Crystal & Space group & Functional & Phonon-limited resistivity at 300 K [μΩ cm] \\
\hline
Al6InGaCu2Au2 & P-4m2 & ML-DFT-PBEsol & 8.5 \\
LiCeB12 & Cmc21 & ML-DFT-r2SCAN & 34.2 \\
Hf3Pt4Ge2 & P-62m & ML-PBEsol + spin-orbit coupling & 92 \\
ErPbGe2 & Cmcm & ML-DFT-r2SCAN & 34.1 \\
Ti3Mo & Immm & ML-DFT-r2SCAN & 57 \\
ThZnRuRh & I4/mmm & ML-DFT-r2SCAN & 16.3 \\
CsPd2In2 & I4/mmm & ML-DFT-r2SCAN & 26.9 \\
SrMg3Zn3 & P63/m & ML-DFT-r2SCAN & 27.7 \\
Sm2CoGa3 & Pmm2 & ML-DFT-r2SCAN & 79 \\
ThAg & Pm-3m & ML-DFT-PBEsol & 27.9 \\
Sc2AlN & P63/mmc & ML-DFT-r2SCAN & 28.2 \\
Cr8Ni5 & Pm & ML-DFT-r2SCAN & 86 \\
MoCrAl3Si & P4mm & ML-DFT-r2SCAN & 34.0 \\
YGa2Sb & P4/mmm & ML-DFT-r2SCAN & 21.3 \\
MgHf3B8 & P6/mmm & ML-DFT-r2SCAN & 9.2 \\
Mg2HfF2Ag & P4/mmm & ML-DFT-r2SCAN & 20.3 \\